formula	symmetry	functional	states at the Fermi level [per eV per atom]
La4SiAsTe2	No. 10	ML-r²SCAN+rVV10	0.299
Ti3Ta2Ni	No. 65	ML-r2SCAN	1.08
Zr4AgZn3	No. 123	ML-r2SCAN	0.633
LaMg	No. 51	ML-r2SCAN	1.00
IrIn2	Fddd	ML-r2SCAN	0.484
Sc2Fe2Cu	No. 71	ML-r2SCAN	0.703
Hf2Ca3Rh3	No. 47	ML-r2SCAN	0.505
NbAl3In5Bi2Pt12	No. 225	ML-r2SCAN	0.386
In3Pd2Al7	No. 69	ML-r2SCAN	0.318
La3Zn2In2	No. 122	ML-r2SCAN	0.74
CrMoPt3O10	No. 65	ML-r2SCAN	0.167
Ca4Ni5Cu2	No. 10	ML-r2SCAN	0.494
YCo2Si	No. 194	ML-r2SCAN	0.517
Fe3GaB4	No. 47	ML-r2SCAN	0.296
Sr6Se3SCl2	No. 12	ML-r²SCAN+rVV10	0.279
Ir4SiAs10	No. 160	ML-r2SCAN	0.160